Surrogate-model predictions

| formula | space group | system | functional | remark | result |
|---|---|---|---|---|---|
| α-quartz SiO2 | - | complex of substitutional Ca on the Si sublattice and the Si vacancy | ML-predicted HSE06 | shallow levels aren't counted | energy of the -4/-6 transition above the valence band top 6.42 eV |
| BN | F-43m | complex of a zirconium atom occupying a boron site and a Ni_i interstitial | surrogate HSE06 | shallow levels aren't counted | position of the 0/-1 level above the VBM 4.5 eV |
| Hf0.5Zr0.5O2 in hafnia's polar orthorhombic form, with Hf and Zr in alternate (001) planes | - | F on the O sublattice directly beside the Ga-on-Zr substitution | ML-HSE06 | shallow levels aren't counted | thermodynamic +1/0 level above the valence band 0.63 eV |
| wurtzite AlN | - | Ga substituting for Al paired with Ta at an Al site | estimated HSE06 | shallow levels aren't counted | -1/-2 level, VBM-referenced 5.46 eV |
| monoclinic ZrO2 | - | one B atom in place of a host Zr atom immediately neighbouring Mo on the Zr sublattice | ML-predicted HSE06 | shallow levels aren't counted | ε(+1/0) − E_V 3.09 eV |
| silicon | - | interstitial Fe next to interstitial Ni | ML-HSE06 | shallow levels aren't counted | thermodynamic charge transition level (+1/0) from the valence band 0.74 eV |
| β-Si3N4 | - | Sn at a Si site beside Ca at a Si site | ML-predicted HSE06 | shallow levels aren't counted | transition level above valence band (0/-1) 1.43 eV |
| wurtzite GaN | - | vacancy left by a missing Ga atom directly beside a vacant Ga site | ML-predicted HSE06 | shallow levels aren't counted | ε(+1/0) − E_V 0.5 eV |
| zinc-blende InP | - | interstitial Fe beside an O atom occupying a P site | estimated HSE06 | shallow levels aren't counted | position of the +1/0 level above the VBM 1.01 eV |
| 4H-SiC | - | nearest-neighbour configuration of one Ni atom in an interstitial position and a vacancy left by a missing Si atom | estimated HSE06 | shallow levels aren't counted | transition level above valence band (-1/-2) 2.11 eV |
| hafnon (HfSiO4) | - | complex of a Ti_Hf substitution and a Fe atom at an interstitial site | surrogate HSE06 | shallow levels aren't counted | energy of the 0/-1 transition above the valence band top 4.92 eV |
| rutile GeO2 | P42/mnm | complex of Se at an O site and a Cr atom at an interstitial site | estimated HSE06 | shallow levels aren't counted | transition level above valence band (+3/+2) 1.34 eV |
| 2H-MoS2 | P63/mmc | Re_Mo-Cu_i complex | estimated HSE06 | shallow levels aren't counted | ε(+1/0) referenced to the valence band edge 0.81 eV |
| monoclinic HfO2 | P21/c | substitutional Cd on the Hf site in the first coordination shell of Si substituting for Hf | ML-predicted HSE06 | shallow levels aren't counted | E(0/-1) − E_VBM 1.26 eV |
| beta-Ga2O3 | C2/m | nearest-neighbour pair of the Mo-on-Ga substitution and the Li_Ga substitutional defect | ML-predicted HSE06 | shallow levels aren't counted | ε(0/-1) referenced to the valence band edge 2.91 eV |
| diamond | - | S_C-N_i complex | ML-HSE06 | shallow levels aren't counted | transition level above valence band (+1/0) 3.53 eV |
| zinc-blende AlAs | F-43m | magnesium at an aluminum site next to interstitial fluorine | ML-predicted HSE06 | shallow levels aren't counted | 0/-2 level relative to the VBM 1.01 eV |
| diamond-cubic Ge | Fd-3m | Sn_Ge-Zn_Ge pair | ML-estimated HSE06 | shallow levels aren't counted | -1/-2 level relative to the VBM 0.18 eV |
| alpha-Al2O3 | R-3c | Ga at an Al site paired with Sr at an Al site | estimated HSE06 | shallow levels aren't counted | ε(+2/+1) above the valence band maximum 0.34 eV |